Surrogate-model predictions

We ran ML-predicted r2SCAN+rVV10 on Sr$_3$P$_4$(110)/BaGeO$_3$(001) and found that its W$_{sep}$ is 0.8 J/m2.
When YB$_2$(10$\bar{1}$1)/RuAl$_2$(001) is calculated with ML-predicted r2SCAN+rVV10 (remark: this method failed a lab check: work of separation), the W$_{sep}$ is 2.6 J/m2.
When Ti$_6$Ge$_5$(110)/PbBr$_2$(001) is calculated with ML-predicted r2SCAN+rVV10 (remark: this method failed a lab check: work of separation), the W$_{sep}$ is 1.2 J/m2.
When CuAl$_2$(101)/cubic La(110) is calculated with ML-predicted r2SCAN+rVV10, the W$_{sep}$ is 2.5 J/m2.
We ran ML-predicted r2SCAN+rVV10 on LuS(100)/Ca$_4$Al$_6$O$_{13}$(100) (remark: this method failed a lab check: work of separation) and found that its W$_{sep}$ is 1.4 J/m2.
We ran ML-predicted r2SCAN+rVV10 on TiSb$_2$(110)/BeSiN$_2$(100) (remark: this method failed a lab check: work of separation) and found that its W$_{sep}$ is 1.8 J/m2.
We ran ML-predicted r2SCAN+rVV10 on YB$_4$(100)/AcH$_2$(111) and found that its W$_{sep}$ is 1.8 J/m2.
We ran ML-predicted r2SCAN+rVV10 on Ti$_2$GaC(0001)/SiC$_2$N$_4$(111) (remark: this method failed a lab check: work of separation) and found that its W$_{sep}$ is 2.6 J/m2.
When B$_6$P(01$\bar{1}$2)/AlP(110) is calculated with ML-predicted r2SCAN+rVV10, the W$_{sep}$ is 2.4 J/m2.
We ran ML-predicted r2SCAN+rVV10 on HfSiS(001)/4H SiC(11$\bar{2}$0) (remark: this method failed a lab check: work of separation) and found that its W$_{sep}$ is 0.3 J/m2.
We ran ML-predicted r2SCAN+rVV10 on SrAg$_5$(0001)/Sb$_2$Te(0001) and found that its W$_{sep}$ is 1 J/m2.
We ran ML-predicted r2SCAN+rVV10 on La$_2$TiO$_5$(100)/CaF$_2$(110) and found that its W$_{sep}$ is 1.3 J/m2.